Estimates, from a fitted model

For each compound: ML-estimated enthalpy of formation [eV/atom]; ML-estimated Debye temperature Θ_D [K]; ML-estimated atomic volume Ω [Å^3]; ML-estimated thermal conductivity [W m⁻¹ K⁻¹]
Ba3In12H4S23 = -0.92, 214, 23, 0.89
HTlO = -0.77, 137, 16.5, 1.68
Nd3Ti4V2Si3O12 = -2.91, 498, 12.3, 2.27
rhenium niobium oxide (Re0.97Nb0.03O3) (space group Pm-3m) = -1.58, 377, 13.3, 91
DyClS = -2.47, 227, 25, 1.96
Ta3O10 (space group P21/c) = -2.52, 354, 12.9, 5.4
yttrium iron cobalt oxide (Y0.95Fe0.05CoO2.992) = -2.61, 529, 10.3, 4.92
Nb2Sb2C4.6O0.48 = -0.17, 371, 14.7, 17.5